Surrogate-model predictions

{"formula": "low quartz (SiO2)", "case": "interstitial beryllium beside a Cu_Si substitution", "xc": "ML-HSE06", "remark": "shallow levels aren't counted", "E_C − ε(+1/0) [eV]": 4.87}